Approximate values: calculated results with some random noise added.

For the segregation energy (from the interior of Si0.75Ge0.25) of Bi in place of Ge or Si at the interface of Si on Si0.75Ge0.25(001) (0.83×10¹⁴ per cm²) (remark: the alloy is an ordered stand-in), approximate r²SCAN yields -0.1 eV.
For the segregation energy (from the interior of Si) for C incorporated on Ge or Si sites at the boundary between the Ge layer and the underlying Si(110) (1.59 x 10^14 cm^-2), the approximate HSE06 value is about 0.00 eV.
For tellurium substituted for arsenic at the interface of AlAs grown on GaAs(001) (0.78 x 10^14 cm^-2), we find the approximate r²SCAN segregation energy (from the interior of AlAs) to be about -0.04 eV.
In approximate HSE06, the segregation energy (from the interior of Al0.25Ga0.75N) associated with Cl as an interstitial at the interface of Al0.25Ga0.75N on GaN(0001) (2.85×10¹⁴ per cm²) (remark: a nearly equal site gives another shift) is -0.04 eV.
For Mg substituting for Al or Ga at the Al$_{0.5}$Ga$_{0.5}$As/GaAs(001) interface (1.56 x 10^14 cm^-2), the approximate HSE06 segregation energy (from the interior of Al0.5Ga0.5As) is about -0.04 eV.
Note that the approximate r²SCAN segregation energy (from the interior of In0.25Ga0.75As) for Bi in place of As at the interface of In0.25Ga0.75As on GaAs(001) (0.78×10¹⁴ per cm²) is -0.03 eV.
Entry for Se in place of Ge or Si at the interface of Si0.75Ge0.25 on Si(110) (0.6×10¹⁴ per cm²) (remark: the alloy is an ordered stand-in): approximate r²SCAN segregation energy (from the interior of Si0.75Ge0.25) = about -0.02 eV.
For B in place of Ge or Si at the interface of Si on Si0.75Ge0.25(001) (0.83×10¹⁴ per cm²) (remark: the alloy is an ordered stand-in), the segregation energy (from the interior of Si) at the approximate r²SCAN level of theory is about -0.06 eV.
Density functional theory with approximate r²SCAN puts the segregation energy (from the interior of Si) for Si$_{0.75}$Ge$_{0.25}$ on (001) Si with Sb substitution for either Ge or Si at the interface (1.69 x 10^14 cm^-2) (remark: the alloy is an ordered stand-in) at 0.0 eV.
System: Si$_{0.5}$Ge$_{0.5}$ on (001) Si with Pb substitution for either Ge or Si at the interface (1.69 x 10^14 cm^-2) (remark: the alloy is an ordered stand-in); functional: approximate r²SCAN; segregation energy (from the interior of Si0.5Ge0.5): about -0.1 eV.
The approximate r²SCAN functional places the segregation energy (from the interior of Al0.25Ga0.75N) for In substituting for Al or Ga at the Al$_{0.25}$Ga$_{0.75}$N/GaN(0001) interface (2.85 x 10^14 cm^-2) at 0.1 eV.
The table lists the approximate HSE06 segregation energy (from the interior of Si) for Si$_{0.5}$Ge$_{0.5}$ on (001) Si with In substitution for either Ge or Si at the interface (1.69 x 10^14 cm^-2) (remark: the alloy is an ordered stand-in) as -0.24 eV.
The segregation energy (from the interior of Si) for Mg incorporated on Ge or Si sites at the boundary between the Ge layer and the underlying Si(110) (1.59 x 10^14 cm^-2), according to approximate HSE06, is -1.05 eV.
Using approximate r²SCAN, we find that the segregation energy (from the interior of In0.5Al0.5As) for Ga substituting for Al or In at the In$_{0.5}$Al$_{0.5}$As/InP(001) interface (1.43 x 10^14 cm^-2) is about -0.07 eV.
Approximate HSE06 predicts the segregation energy (from the interior of Si0.75Ge0.25) for Si$_{0.75}$Ge$_{0.25}$ on (110) Si with Sn substitution for either Ge or Si at the interface (1.19 x 10^14 cm^-2) (remark: the alloy is an ordered stand-in) to be 0.02 eV.
With approximate r²SCAN, the segregation energy (from the interior of InP) for Zn in place of Al or In at the interface of In0.5Al0.5As on InP(001) (0.72×10¹⁴ per cm²) is about 0.00 eV.
The approximate r²SCAN number for the segregation energy (from the interior of In0.25Ga0.75N) of Se in place of N at the interface of In0.25Ga0.75N on GaN(0001) (0.95×10¹⁴ per cm²) is about -0.17 eV.
